According to ML-DFT-r2SCAN, BaY2TiRh4O12 in Cmmm has a cohesive energy Ec including the spin-orbit interaction of 5.79 eV per atom.

According to ML-DFT-r2SCAN, Zr2NiAl2 in C2/c has a cohesive energy Ec including the spin-orbit interaction of 5.10 eV per atom.

At the ML-DFT-r2SCAN level, Y3Cu3Sn4Pd2Pt12Au in P6/mmm shows a cohesive energy Ec including the spin-orbit interaction of 5.05 eV per atom.

According to ML-DFT-r2SCAN, ZnNbMo in I4mm has a cohesive energy Ec including the spin-orbit interaction of 4.47 eV per atom.

According to ML-r2SCAN+rVV10, MgLa2Te4 in R-3m has a cohesive energy Ec including the spin-orbit interaction of 4.25 eV per atom.

At the ML-r2SCAN+rVV10 level, MgSe in Pm-3m shows a cohesive energy Ec including the spin-orbit interaction of 3.34 eV per atom.

At the ML-r2SCAN+rVV10 level, Tc3Sb2C3Se2Cl28 in P-1 shows a cohesive energy Ec including the spin-orbit interaction of 3.09 eV per atom.

According to ML-r2SCAN+rVV10, Zr5AgSb2 in Pbam has a cohesive energy Ec including the spin-orbit interaction of 5.26 eV per atom.

At the ML-DFT-r2SCAN level, InGaO2 in Amm2 shows a cohesive energy Ec including the spin-orbit interaction of 4.26 eV per atom.

According to ML-DFT-r2SCAN, Pu6TaO12 in R-3 has a cohesive energy Ec including the spin-orbit interaction of 6.65 eV per atom.

According to ML-r2SCAN+rVV10, LiTaH2Cl4F4 in P-1 has a cohesive energy Ec including the spin-orbit interaction of 4.02 eV per atom.

According to ML-DFT-r2SCAN, Sc10FeSb5 in Cm has a cohesive energy Ec including the spin-orbit interaction of 4.37 eV per atom.

At the ML-DFT-r2SCAN level, TiTa3W8 in P3m1 shows a cohesive energy Ec including the spin-orbit interaction of 7.43 eV per atom.

At the ML-DFT-r2SCAN level, Rh14WMo in Cmmm shows a cohesive energy Ec including the spin-orbit interaction of 5.58 eV per atom.

At the ML-r2SCAN+rVV10 level, SrSnS3 in C2/m shows a cohesive energy Ec including the spin-orbit interaction of 4.14 eV per atom.

According to ML-r2SCAN+rVV10, Cs2Cd3S4 in Ibam has a cohesive energy Ec including the spin-orbit interaction of 3.00 eV per atom.